Surrogate-model predictions

Within ML-predicted r2SCAN+rVV10, R-3m PdCoO2(01-15) on Fm-3m Tl2PtCl6(100) (remark: this method failed a lab check: work of separation) is found to have a work of separation of 1.06 J/m².

V2AlC(0001) grown on Hf(0001) was studied in ML-predicted r2SCAN+rVV10, where its work of separation equals 4.76 J/m².